Surrogate-model predictions

formula & space group & case & method & association energy (Be$_\text{Ga}$[-1] + Nb$_\text{Zn}$[+1] -> (Be$_\text{Ga}$-Nb$_\text{Zn}$)[0], energy cost of separating the pair) [eV] \\
\hline
monoclinic InGaZnO$_4$ (IGZO) & P2/m & Be$_\text{Ga}$–Nb$_\text{Zn}$ complex, modeled as an ordered alloy & estimated HSE06 & 0.53 \\